Approximate values: calculated results with some random noise added.

For a system consisting of Mo Σ5(210) GB + 2V_Mo (loose and tight sites), the approximate LDA (VASP, on a learned potential's structure, relaxed ang: 5) E_seg per defect is about -2.80 eV.
In approximate r2SCAN+rVV10, the interface separation energy associated with a film of ferroelectric orthorhombic ZrO2 (100) on MgSiN2 (010) is 3.09 J/m2.
For reference, the approximate r2SCAN+rVV10 with HSE06 band edges electron barrier height for a film of Pb (111) on Hf-terminated orthorhombic perovskite-type SrHfO3 (010) is about 2.59 eV.
Note on a complex of carbon incorporated on the boron sublattice and a vacancy on the nitrogen sublattice in c-BN (remark: C_B–v_N can rearrange into a lower defect; at or just beyond a band edge in HSE06): trap level Et − Ev (+3/+2) with approximate HSE06 is about 0.04 eV.
The approximate r2SCAN value of the binding energy of the solute-vacancy pair (positive when bound) for nickel-vacancy-assisted migration of nickel-site manganese in fcc Ni (Fm-3m, no. 225) is about 0.01 eV.
With exchange and correlation described by approximate r2SCAN, the E_mig for 3D diffusion for interstitial ruthenium (Ru_i) diffusion in rutile SnO2 (P42/mnm, no. 136, charge state +2) (remark: At the highest saddle the closed shell isn't the lowest electronic state; If the spin changes on the way, to 2 unpaired electrons, the barrier in r2SCAN could be as low as 1.88 eV) is about 2.70 eV.
In the approximate HSE06 with spin–orbit coupling description of the Si–Ge0.8125Si0.1875 heterointerface on Si0.75Ge0.25(001), the band offset CBM(Si0.1875Ge0.8125) − CBM(Si) is 0.58 eV.
